Q: What does ML-r2SCAN meta-GGA give for Co$_6$Ni$_4$Pd$_3$Pt$_{11}$ [#221]?
A: The bulk modulus is 225 GPa.

Q: What does ML-r2SCAN+rVV10 give for Lu$_5$Co$_3$Si$_3$C$_3$ [#148]?
A: The formation energy is -0.60 eV per atom.

Task: estimate the ML-r2SCAN+U result for RbCr3O8 [P-3] (remark: without LO-TO splitting).
Answer: highest zone-center phonon 1039 cm⁻¹

Q: What does ML-r2SCAN meta-GGA give for Pb4S3 [Pm-3m]?
A: The formation energy is -0.40 eV per atom.